Estimates, from a fitted model

ML-estimated band gap energy [eV]:
Ag2 Ba1 Se4 Si1, 1.79
Cr0.48Re0.52O2, 0.47
ZnBiSO, 1.52
Ga2Se0.74O2.26, 2.84
Cs6K3Y2In3Cl24, 4.90
Co1 In5 O10 Y1, 2.65
SrAgCO3F, 4.23
La2.34Ca0.66Te4, 0.98
P1 Rb2 (space group Pnma), 0.86
In2Bi4Sr4Se13, 1.07
Bi0.78Dy0.22VO4, 2.65
Nd4Eu2SiS10, 1.78
CuInS1.31Se0.69 (space group I-42d), 1.26
K1 La1 Mo1 O8 Te2, 3.36
Gd0.1La0.9ScO3, 5.88
Pb0.77Ge0.23S, 1.43
Cu2 Ni1 O6 W1 (space group Fm-3m), 2.09
Ba1.5Sr0.5SmInTe5, 1.30
Rb2SnBr5.36I0.64, 2.22
Pd0.8Ta0.2N, 0.68
Hg2 N3 Ta1, 1.71
Ag9 Cs4 Hg6 Nb3 Se20, 1.63
Zn0.56O0.44, 2.63
PbTe0.5P0.35O0.1485S0.0015, 0.44